Machine-learning estimates, not calculations

With ML-predicted HSE06, we obtain for Ca on Ga's site next to Mg on Ga's site in monoclinic Ga2O3 a reaction energy gain for Ca_Ga(+1) + Mg_Ga(0) → Ca_Ga–Mg_Ga(+1) of 0.72 eV.